An In self-interstitial (In_i) in InAsSe (space group Pbam) was studied in ML-r²SCAN+rVV10 with HSE06 band edges (remark: further charges may be stable), where its ε(+1/0) − E_v equals 1.33 eV.

Within ML-r²SCAN+rVV10 with HSE06 band edges, 1L HfSe2/Pd (100) (remark: this method failed a lab check) is found to have an electron injection barrier of 0.39 eV.

Within ML-DFT-r2SCAN, the (10-11) surface of BaO2 (space group P63/mmc) is found to have an ionization potential (IP) of 3.12 eV.

The H interstitial (H_i) in Ba2Si5N8 (space group Pmn2_1) was studied in an ML model of the study of a defect (r²SCAN, against HSE06's band edges) (remark: further charges may be stable), where its E_f(defect) at E_F = (E_V + E_C)/2 for the most favorable chemical potentials equals 1.32 eV.

Within ML-DFT-r2SCAN, substitutional F on the O site (F_O) in ZrO2 (space group P3_221) (remark: further charges may be stable) is found to have an ε(+1/0) − E_v of 5.02 eV.

Within ML-r²SCAN+rVV10, bilayer Zr2PTe2 (remark: this method failed a lab check) is found to have an energy per unit area required to separate the layers of 0.361 J/m^2.

Within ML-DFT-r2SCAN, La4Cu3Si (space group Pmm2) is found to have a resistivity ρ at 300 K of 131 uOhm cm.

AlAs0.5P0.3125Sb0.1875/GaAs1−xPx (x = 0.6875), pseudomorphic on GaAs(001) was studied in ML-HSE06+SOC (remark: this method failed a lab check), where its CBM of GaAs0.3125P0.6875 relative to AlAs0.5P0.3125Sb0.1875 equals 0.21 eV.

Cs2AgAuBr2Cl4 (space group I4/mmm) was studied in ML-r²SCAN+rVV10, where its conduction-band effective mass equals 0.31 m₀.

Within ML-r²SCAN+rVV10, the Mo (110)/TaN-ended TaN (10−11) (tungsten carbide type) interface (remark: this method failed a lab check) is found to have a reversible work per unit area to separate the interface into two free surfaces of 4.21 J/m^2.

CuMoO4 (space group P-1) was studied in ML-PBEsol+U, where its electronic dielectric constant equals 5.91.

GeFe3GaN4 (space group Immm) was studied in ML-DFT-r2SCAN, where its E_form equals -0.04 eV atom⁻¹.

Within ML-r²SCAN+rVV10, orthorhombic RuAs2 (010) grown on anti-ThCr2Si2-type La2BiO2 (103) (remark: this method failed a lab check) is found to have a work per unit area to separate the interface into two free surfaces of 1.03 J/m^2.

Within ML-DFT-r2SCAN, ZrTi3Zn2SiAg3 (space group R-3m) is found to have a bulk modulus B of 118 GPa.

Within ML-r²SCAN with hybrid band edges, the GaN/GeBaO3 interface (remark: a learned potential made the glass; this method failed a lab check) is found to have an electron barrier height of 1.40 eV.

Within ML-DFT-r2SCAN, a neutral vacant S site (Va_S) in Cu4TeS3 (space group Pmn2_1) (S-rich growth conditions) is found to have a formation enthalpy of 0.97 eV.

The (001) facet of LaTi3Tl13C2O18 (space group P-1) (from the bulk band edges) was studied in ML-DFT-r2SCAN, where its ionization potential (IP) equals 4.82 eV.

Within ML-DFT-r2SCAN, the amorphous SiO2/HfO2 interface modified by an oxide layer of 75 at.% In and 25 at.% Bi on a cation basis (remark: a learned potential made the glass; this method failed a lab check; the HfO2 is largely crystalline) is found to have a ΔVt of -0.348 V.

Within ML-DFT-r2SCAN, BaLaScHf2N5 (space group R3m) is found to have a bulk modulus B of 171 GPa.

CsPt2P2 (space group C2/m) was studied in ML-DFT-r2SCAN, where its estimated band-gap energy equals 0.00 eV.

Within ML-r²SCAN+rVV10 with HSE06 band edges, Au on Zn's site in Be3Zn3Hg2S8 (space group Pmn21) (in the growth that favours it most) (remark: further charges may be stable) is found to have a formation energy for E_F in the middle of the band gap of 0.87 eV.

The (102) facet of BeZn9Co2Se8S4 (space group P2_1/c) was studied in ML-r²SCAN+rVV10, where its surface formation energy equals 0.61 J/m^2.

The (100) surface of TiRhAs (space group Pnma) was studied in ML-r²SCAN+rVV10, where its E_vac − E_F equals 3.26 eV.

Within ML-DFT-r2SCAN, the (2-1-13) facet of SiBCl7 (space group R3) is found to have a surface formation energy of 0.03 J/m^2.

AgRhAsO6 (space group P-31c) was studied in ML-DFT-PBEsol, where its E_form equals -0.80 eV atom⁻¹.

A dilute solid solution of germanium in fcc Co was studied in ML-DFT-r2SCAN, where its enthalpy of dissolution of the solute from its elemental form equals -0.37 eV.

Within ML-r²SCAN+U, monoclinic Na2CoSiO4 (remark: without LO-TO splitting) is found to have a highest-frequency Γ mode without LO–TO splitting of 945 cm-1.

The (01-15) surface of HoAuO2 (space group R-3m) (from the bulk band edges) was studied in ML-DFT-r2SCAN (remark: 4f levels left out), where its ionization potential (IP) equals 5.10 eV.

amorphous tantalum aluminum silicon oxide (Ta0.63Al0.23Si0.14O2.2) was studied in ML-DFT-r2SCAN (remark: a learned potential made the glass), where its formation energy equals -2.96 eV atom⁻¹.

Within ML-r²SCAN, quasi-harmonic to first order, Y4Hf2Mn2WO17 (space group P2_12_12_1) is found to have an average linear CTE at room temperature (r2SCAN) of 7.4 ppm/K.

Within ML-DFT-HSE06, Ba2SrGe9O12 (space group Pnnm) is found to have an estimated band-gap energy of 3.04 eV.

Within ML-r²SCAN with HSE06 band edges, a NbRh3 contact on InAlP2 (001) (remark: this method failed a lab check) is found to have an electron injection barrier of 1.06 eV.